Estimates from a network trained on simulations for real and hypothetical materials (not first-principles results).

Al-terminated AlB2(10−14)/Pb(111) interface
functional: ML-r2SCAN+rVV10
remark: this method failed a lab check
work of separation: 1.1 J/m²

MoSi-terminated Mo3Si(001)/Sb(0001) interface
functional: ML-r2SCAN+rVV10
remark: this method failed a lab check
work of separation: 1.8 J/m²

ThO2(111)/Li(110) interface
functional: ML-r2SCAN+rVV10
remark: this method failed a lab check
work of separation: 0.8 J/m²

N-terminated Ta2N(−12−11)/Pd(111) interface
functional: ML-r2SCAN+rVV10
remark: this method failed a lab check
work of separation: 3.9 J/m²

C-terminated Ti3AlC(111)/Rh(001) interface
functional: ML-r2SCAN+rVV10
remark: this method failed a lab check
work of separation: 5.7 J/m²

MgGa2O4(001)/Ru(0001) interface
functional: ML-r2SCAN+rVV10
remark: this method failed a lab check
work of separation: 1.2 J/m²

CuPd(110) on YF3(111) (β-YF3 structure)
functional: ML-r2SCAN+rVV10
remark: this method failed a lab check
work of separation: 0.6 J/m²

Zr-terminated ZrB2(0001)/Mg(0001) interface
functional: ML-r2SCAN+rVV10
remark: this method failed a lab check
work of separation: 2.5 J/m²